Estimated by a model fitted to DFT

Task: estimate the ML-HSE06 result for Al on Hf's site next to Fe on Hf's site in m-HfO2.
Answer: binding energy of the complex formed via Al_Hf(-1) + Fe_Hf(0) → Al_Hf–Fe_Hf(-1) 0.37 eV